amorphous Al47Si40Y13 oxynitride with 25% N
functional: ML-r2SCAN meta-GGA
remark: a learned potential made the glass
predicted electronic gap counting tail states: 3.5 eV

amorphous Y53Si47 oxynitride with 27% N
functional: ML-r2SCAN meta-GGA
remark: a learned potential made the glass
predicted electronic gap counting tail states: 3.5 eV

amorphous Ta64Ga36 oxynitride with 17% N
functional: ML-r2SCAN meta-GGA
remark: a learned potential made the glass
predicted electronic gap counting tail states: 2.9 eV

60.5SiO2·31.4MgO·8.1Ta2O5 glass
functional: ML-HSE06 hybrid DFT
remark: a learned potential made the glass
predicted electronic gap counting tail states: 5.2 eV

63.2La2O3·24.6SiO2·12.3Al2O3 glass
functional: ML-HSE06 hybrid DFT
remark: a learned potential made the glass
predicted electronic gap counting tail states: 5.1 eV

Ge11As14Se75 glass
functional: ML-HSE06 hybrid DFT
remark: a learned potential made the glass
predicted E_g (without band tails): 2.3 eV

Si0.75La0.18Sc0.07O1.434N0.294 glass
functional: ML-r2SCAN meta-GGA
remark: a learned potential made the glass
predicted electronic gap counting tail states: 3.6 eV

amorphous Sb11As7Se66S16
functional: ML-r2SCAN+D3
remark: a learned potential made the glass
predicted E_g (without band tails): 1.4 eV

Si0.88Sc0.06Ta0.03Mg0.03O1.039N0.61 glass
functional: ML-r2SCAN meta-GGA
remark: a learned potential made the glass
predicted electronic gap counting tail states: 3.0 eV

amorphous Mg51Si49 oxynitride with 16% N
functional: ML-HSE06 hybrid DFT
remark: a learned potential made the glass
predicted electronic gap counting tail states: 4.4 eV

amorphous Si39Al37Y24 oxide
functional: ML-r2SCAN meta-GGA
remark: a learned potential made the glass
predicted electronic gap counting tail states: 4.6 eV

55.5SiO2·28.9SrO·10.4Y2O3·5.2Al2O3 glass
functional: ML-r2SCAN meta-GGA
remark: a learned potential made the glass
predicted electronic gap counting tail states: 4.5 eV

amorphous Si61La32Al7 oxynitride with 8% N
functional: ML-HSE06 hybrid DFT
remark: a learned potential made the glass
predicted electronic gap counting tail states: 5.0 eV

amorphous Sb56Mg44 oxynitride with 35% N
functional: ML-r2SCAN meta-GGA
remark: a learned potential made the glass
predicted electronic gap counting tail states: 2.1 eV

Al0.6Mg0.24La0.16O0.719N0.441 glass
functional: ML-HSE06 hybrid DFT
remark: a learned potential made the glass
predicted electronic gap counting tail states: 3.6 eV

As8Sb29Te63 glass
functional: ML-HSE06 hybrid DFT
remark: a learned potential made the glass
predicted E_g (without band tails): 1.2 eV